At the ML-r²SCAN level, Ca4Cd7Se10S (space group P1) (at 300 K) shows an isotopically pure lattice thermal conductivity of 1.35 W m-1 K-1.

According to ML-r²SCAN, Ac₄FeGa₃O₁₂ (space group R3̄c, rhombohedral) has a κL (avg., isotopically pure, 300 K, r2SCAN-BTE) of 3.15 W m-1 K-1.

At the ML-r²SCAN level, Pb₂PtO₆ (space group Pnnm, orthorhombic) shows a κL (avg., isotopically pure, 300 K, r2SCAN-BTE) of 8.5 W m-1 K-1.

According to ML-r²SCAN+rVV10, Be₃Al₉Ag₃Hg₂Te₂₀ (space group P4̄, tetragonal) (temperature: 300 K) has an isotopically pure lattice thermal conductivity of 1.50 W m-1 K-1.

According to ML-r²SCAN+rVV10, Sr-gehlenite (Sr₂Al₂SiO₇) (space group P4̄2₁m, tetragonal) (temperature: 300 K) has an isotopically pure lattice thermal conductivity of 4.4 W m-1 K-1.

At the ML-r²SCAN level, K₂ScCuP₂ (space group P4̄m2, tetragonal) shows a κL (avg., isotopically pure, 300 K, r2SCAN-BTE) of 2.49 W m-1 K-1.

At the ML-r²SCAN level, LaGaOSe₂ (space group C222, orthorhombic) (temperature: 300 K) shows an isotopically pure lattice thermal conductivity of 3.8 W m-1 K-1.

At the ML-r²SCAN+rVV10 level, CsSbSe2 (space group P21/c) (at 300 K) shows an isotopically pure lattice thermal conductivity of 0.48 W m-1 K-1.

According to ML-r²SCAN, LiBeP (space group F-43m) has a κL (avg., isotopically pure, 300 K, r2SCAN-BTE) of 19.2 W m-1 K-1.

According to ML-r²SCAN+U, Ni2ScTaO6 (space group R3) (at 300 K) has an isotopically pure lattice thermal conductivity of 9.2 W m-1 K-1.

At the ML-r²SCAN level, Zn₂Ta₂O₇ (space group C2/m, monoclinic) (temperature: 300 K) shows an isotopically pure lattice thermal conductivity of 2.33 W m-1 K-1.

According to ML-r²SCAN, In4Se3 (space group Pnnm) (temperature: 300) has a κL (avg., isotopically pure, 300 K, r2SCAN-BTE) of 0.70 W m-1 K-1.

According to ML-r²SCAN, Mg2SnGeP4 (space group I-4) has a κL (avg., isotopically pure, 300 K, r2SCAN-BTE) of 19.8 W m-1 K-1.

At the ML-r²SCAN+rVV10 level, RbAu3Se2 (space group P-3m1) (at 300 K) shows an isotopically pure lattice thermal conductivity of 0.44 W m-1 K-1.

At the ML-r²SCAN+rVV10 level, BaYSe2F (space group P4/mmm) (at 300 K) shows an isotopically pure lattice thermal conductivity of 2.13 W m-1 K-1.

At the ML-r²SCAN level, TbCrO3 (space group Pnma) (at 300 K) shows an isotopically pure lattice thermal conductivity of 9.6 W m-1 K-1.